These calculated values have been blurred a little, so none is exact

α-quartz GeO$_{2}$ (P3$_{1}$21), Hf substituting for Ge neighboring a vacancy on the Ge sublattice by approximate DFT-HSE06 (remark: v_Ge can rearrange into a lower defect) -> binding energy of the complex (E$_{F}$ at midgap, positive means attraction) 1.98 eV
wurtzite AlN (P6$_{3}$mc), C substituting for N neighboring Hf substituting for Al by approximate DFT-HSE06 -> binding energy of the complex (C$_\text{N}^{×}$ + Hf$_\text{Al}^{•}$ -> (C$_\text{N}$–Hf$_\text{Al}$)$^{•}$, positive means attraction) 0.4 eV
cubic O$_{3}$Sc$_{2}$, Al substituting for Sc neighboring a vacancy on the O sublattice by approximate DFT-HSE06 -> binding energy of the complex (Al$_\text{Sc}^{×}$ + V$_\text{O}^{×}$ -> (Al$_\text{Sc}$–V$_\text{O}$)$^{×}$, positive means attraction) -0.13 eV
monoclinic GaInO$_{4}$Zn (P2/m), Sn substituting for In neighboring an interstitial H atom, an ordered alloy by approximate DFT-HSE06 -> binding energy of the complex (E$_{F}$ at the VBM, positive means attraction) -0.02 eV
HfZrO4 (Pc), Sc on Hf's site next to Ti on Hf's site, an ordered alloy by approximate DFT-HSE06 -> binding energy of the complex (E$_{F}$ at midgap, positive means attraction) 0.18 eV